La2Ca0.15Mn0.85NiO6: ML-estimated band-gap energy = 1.6 electron-volts
tetragonal Na0.05Ag0.95BiSO (space group P4/nmm, no. 129): ML-estimated band-gap energy = 1.1 electron-volts
ClI3O4Sc4: ML-estimated band-gap energy = 3.6 electron-volts
monoclinic FeO8RbW2 (space group P2/c, no. 13): ML-estimated band-gap energy = 2.8 electron-volts
CuLi3Nb2Se12: ML-estimated band-gap energy = 0.61 electron-volts
Cd0.1Zn0.9Be2Se3: ML-estimated band-gap energy = 3.8 electron-volts
MnCa(SnN2)2: ML-estimated band-gap energy = 0.57 electron-volts
CsSr0.04Eu0.96Br3: ML-estimated band-gap energy = 3.0 electron-volts
Sb2WN2O11: ML-estimated band-gap energy = 3.2 electron-volts
Br7KLa2: ML-estimated band-gap energy = 5.3 electron-volts
CuLa2S5Sr: ML-estimated band-gap energy = 1.8 electron-volts
Al3H18Na7Rb2: ML-estimated band-gap energy = 4.0 electron-volts